Note: every value here is a machine-learned estimate of the named method's result; none was calculated or measured. Some random noise has been added.

The estimated r2SCAN relaxed separation work (lower of the values for leaving the impurity on the film or on the substrate) for the Cu₃Au(111)/rutile-structured TiO₂(110) interface after the addition of 3.1 atoms/nm² of C (remark: not checked against measurements) is about 1.0 J/m2.
The estimated HSE06 incremental binding energy (separate cluster and interstitial minus the combined complex, all neutral) for the vacancy-centred SV cluster in Ge (germanium) after capturing an interstitial O atom is 1.7 eV.
When S substituting for Si at the boundary between Si(111) and a film of Ti₅Sn₃ (remark: an idealized interface) is treated with estimated r2SCAN, the energy of segregation (dopant at the optimal interface site minus dopant in the semiconductor) is -2.1 eV.
Estimated HSE06 | an interstitial Fe atom adjacent to an Y dopant on a Sn site in tetragonal stannous oxide | binding energy (positive if they attract) (between neutral defects) | -0.2 eV
With exchange and correlation described by estimated HSE06, the binding energy (neutral pair from neutral constituents, positive = bound) for the Bi_{Ge}–Hfᵢ center in zinc-blende Si₀.₅Ge₀.₅ (F-43m, ordered mixed crystal) is about 0.5 eV.
The value we adopt for the estimated HSE06 binding energy (energy cost of separating the pair) for neutral pair from neutral constituents of the Br-Zn pair (Br(S)–Zn(i)) in zinc-blende ZnS (F-43m) is 0.0 eV.
Question: For Al₃Sc(111) on Ta₂C(011̄1) with S at an areal density of 4.0 nm^-2 between them (remark: this method has passed no lab check, and failed one on pairs that react), what is the work of separation (relaxed, with the impurity staying on whichever surface gives the lower energy) in estimated r²SCAN+rVV10? Answer: 1.0 J/m2.
Evaluating the best-site segregation energy for a single In atom replacing Si at the interface that SiGe(110) forms with Pb (remark: an idealized interface) with estimated r2SCAN gives -0.9 eV.
[estimated HSE06] The pairing energy (neutral defects, isolated defects minus complex) for Al on La's site next to interstitial Ni in hexagonal La2O3 (P-3m1) is 1.87 eV.
The E_b for neutral pair from neutral constituents (positive = bound) obtained with estimated HSE06 for Ta on Sr's site next to interstitial C in tetragonal SrTiO3 (I4/mcm) is 4.4 eV.
Checked the estimated r2SCAN interfacial work of separation for Sn(100)/ReB₂(112̄0) with N at an areal density of 8.9 nm^-2 between film and substrate (remark: not checked against measurements) and got 1.0 J/m2.
